According to ML-r2SCAN, dilute-limit Ba incorporation in body-centered cubic vanadium has an impurity solution energy relative to its pure element of 5.44 eV.
According to ML-DD-RSH-CAM, vanadium-site Mo (Mo(V)) in Ca₂VN₃ (space group C2/c, no. 15) (remark: further charges may be stable) has a donor level (+/0) above Ev of 2.34 eV.
At the ML-r2SCAN level, a crystalline W₃Zn gate on a-Al₂O₃ (remark: a learned potential made the glass; this method failed a lab check) shows an effective work function (EWF) of 4.31 eV.
According to ML-r2SCAN with HSE06's shift, 65Nb2O5·35La2O3 glass (remark: a learned potential made the glass; this method failed a lab check) has an estimated Eg (Tauc) of 4.47 eV.
At the ML-HSE06 with spin–orbit coupling level, Ge/In₀.₃₁₂₅Ga₀.₆₈₇₅P₀.₉₃₇₅Sb₀.₀₆₂₅ on a (001) Si substrate (remark: this method failed a lab check) shows a conduction band step from Ge to In₀.₃₁₂₅Ga₀.₆₈₇₅P₀.₉₃₇₅Sb₀.₀₆₂₅ of 0.05 eV.
At the ML-r2SCAN level, amorphous Ti64Si22P14 (remark: a learned potential made the glass) shows an energy of formation of -0.67 eV atom⁻¹.
At the ML-r2SCAN+rVV10 level, ordered Cr₂Se₀.₅S₂.₅ (space group Iba2, no. 45) shows an incompressibility of 91 GPa.
At the ML-r2SCAN+U+rVV10 level, RbTlCu₂O₂ (space group P4̄m2, no. 115) shows a shear elastic modulus of 10.0 GPa.
According to ML-r2SCAN+rVV10, TcRhTa₂ (space group P2₁/c, no. 14) has an estimated band gap Eg of 0.00 eV.
According to ML-RPBE, the (10-12) surface of Y5GeTe4 (space group P-3m1) has a RPBE adsorption energy of S of -1.75 eV.
According to ML-r2SCAN+rVV10 with HSE06 band edges, interstitial Se in Bi2Te2Se (space group R-3m) (in the growth that favours it most) (remark: further charges may be stable) has a defect formation energy at mid-gap of 1.67 eV.
According to ML-HSE06, Al-site Mg (MgAl) in pentalithium aluminate (space group Pbca, no. 61) (remark: further charges may be stable) has an acceptor level (0/-) above Ev of 1.38 eV.
According to ML-r2SCAN+rVV10, a-Si₀.₅Zn₀.₃₆Ge₀.₁₄O₁.₆₄ (remark: a learned potential made the glass) has a Young's modulus (Y) of 66 GPa.
According to ML-r2SCAN, the (10-13) surface of Sr5Ta4O15 (space group P-3m1) has a surface energy per unit area of 1.11 J/m².
According to ML-r2SCAN, dilute-limit Ir incorporation in A15 tungsten has an impurity solution energy relative to its pure element of -0.27 eV.
At the ML-r2SCAN level, BaSr₃Mo₄S₁₂ (space group P4̄2m, no. 111) shows an estimated band gap Eg of 0.07 eV.